# Machine-learning estimates for known or invented materials

Calculations on Fe4Pd3 (space group R-3m) with ML-r2SCAN yield a resistivity times mean free path along best axis of 7.9 ×10⁻¹⁶ Ω m².
With ML-r2SCAN, we obtain for CaHfNi2Al4 (space group Amm2) a resistivity times mean free path along best axis of 12.2 ×10⁻¹⁶ Ω m².